Estimates, from a fitted model

ML-estimated highest phonon frequency [cm⁻¹]
Sr$_{2}$Pt(SH)$_{8}$ 2200
NaSi$_{8}$ 500
Ga(BrO$_{3}$)$_{3}$ 890
Bi$_{2}$Pt$_{3}$O$_{2}$ 470
NaNiP 390
Si$_{0.25}$Ge$_{0.75}$Te$_{2}$ 380
As$_{2}$BaGeO$_{8}$ 960
BaSm$_{2}$P$_{6}$Pt$_{3}$O$_{22}$ 1100
Mg0.5Be0.5O 830
SrPr2Al8B8O28 1300
Rb$_{2}$AgYF$_{6}$ 500
Nd2MgSiO6 810
VAgCl$_{4}$O 820
BaCa$_{2}$Sb$_{2}$ 190